Machine-learning estimates, not calculations

## Ti5Te4(100)/CuAlS2(110)
ML-predicted r2SCAN+rVV10 results
remark: this method failed a lab check: work of separation
work of separation (WoS): 0.6 J m-2

## P-31m CdAs2O6(10-11) on Pmn21 Cu2CdSiS4(110)
ML-predicted r2SCAN+rVV10 results
work of separation (WoS): 0.4 J m-2

## Pt(100)/MgAl2O4(110)
ML-predicted r2SCAN+rVV10 results
remark: this method failed a lab check: work of separation
work of separation (WoS): 1.4 J m-2

## TmIn3(111)/K3Bi(10-10)
ML-predicted r2SCAN+rVV10 results
remark: this method failed a lab check: work of separation
work of separation (WoS): 0.7 J m-2

## MgAg(110)/SiC2N4(100)
ML-predicted r2SCAN+rVV10 results
remark: this method failed a lab check: work of separation
work of separation (WoS): 1 J m-2

## In(101)/ZnTe(111)B
ML-predicted r2SCAN+rVV10 results
remark: this method failed a lab check: work of separation
work of separation (WoS): 0.7 J m-2

## HfW2(111)/Si2CN4(100)
ML-predicted r2SCAN+rVV10 results
remark: this method failed a lab check: work of separation
work of separation (WoS): 2.8 J m-2

## Mo2C(010)/PtSb(10-10)
ML-predicted r2SCAN+rVV10 results
work of separation (WoS): 2.3 J m-2